Surrogate-model predictions

{"compound": "monoclinic HfO2", "system": "Ca in place of one Hf atom paired with Na at a Hf site", "method": "estimated HSE06", "remark": "shallow levels aren't counted", "-1/-3 level relative to the VBM [eV]": 1.55}